Machine-learning estimates, not calculations

Within surrogate HSE06, an extra, interstitial Si atom beside a Li interstitial in c-Si is found to have an energy gain upon Li_i(+1) + Si_i(-1) → Li_i–Si_i(0) of 1.16 eV.
Within ML-predicted HSE06, calcium on the zirconium site next to a tungsten atom occupying a zirconium site in monoclinic ZrO2 (remark: shallow levels aren't counted) is found to have a transition level above valence band (+2/0) of 0.88 eV.
Within ML-estimated HSE06, the Cd-on-Zr substitution directly beside N at a site normally held by O in Hf0.5Zr0.5O2 in hafnia's polar orthorhombic form, with Hf and Zr in alternate (001) planes is found to have a binding energy at E_F = the conduction band's bottom of -0.36 eV.
Within ML-estimated HSE06, molybdenum at a hafnium site next to rhenium substituting for hafnium in HfO2 (Pca21) is found to have a binding energy (Fermi level at mid-gap) of 0.02 eV.
Na on Ti's site next to Sc on Ti's site in anatase TiO2 (I41/amd) was studied in ML-HSE06 (remark: shallow levels aren't counted), where its energy of the -1/-2 transition above the valence band top equals 1.29 eV.
Within ML-r2SCAN, interstitially diffusing C, q = +2 in GaAs (zinc-blende) is found to have a diffusion barrier of 0.98 eV.
A complex of the Ga-on-In substitution and As occupying one In site at nearest-neighbour separation in cubic In2O3 was studied in ML-estimated HSE06, where its binding energy of the pair in charge state 0 equals 0.09 eV.
Within estimated HSE06, the first-neighbour pair formed by the V_Al defect and the I_As substitutional defect in zinc-blende AlAs is found to have a complex binding energy for total charge 0 of 2.4 eV.